ML-r2SCAN with HSE06 band edges predicts that a Sr-site vacancy (V_Sr) in SrLa4Al4TiO15 [Pmma] (remark: further charges may be stable) has a transition level above valence band (0/-1) of 0.56 eV. ML-HSE06 hybrid DFT gives vanadium incorporated on the Al sublattice in Sr3Al2As4 [C2/c] (remark: further charges may be stable) a transition level above valence band (0/-1) of 1.07 eV.